Task: estimate the ML-r2SCAN+rVV10 result for SrLaPSe (#160).
Answer: hole mass 0.94 mₑ